Estimates, from a fitted model

For each compound: ML-estimated thermal conductivity κ [W/(cm K)]; ML-estimated bulk modulus B [gigapascals]; ML-estimated hardness [gigapascals]
ordered Li0.5Rb1.5O: 0.012 27.8 1.3
InGeS3: 0.019 38.6 2.2
K2LaTe2F13: 0.0071 23.5 1.8
InKO2: 0.059 98 3.6
CsLaZnS3: 0.009 26.6 2.0
MnSnC5Br3O5: 0.021 11.6 2.1
Ba2CaS3: 0.031 49.9 2.4
YbOSbSe2: 0.010 67 2.4
Ba0.799La0.051Rh4Te12: 0.015 72 3.3
SSb: 0.014 26.8 1.0
SrSe3: 0.012 37.0 1.8
SrZn2Bi2: 0.019 44.5 1.5
AgPbCl3: 0.0029 27.3 0.34
Cs3La2I6F3: 0.0066 15.0 1.0
K2Ni3Se4: 0.019 25.5 1.5
AgHS: 0.0073 26.3 0.67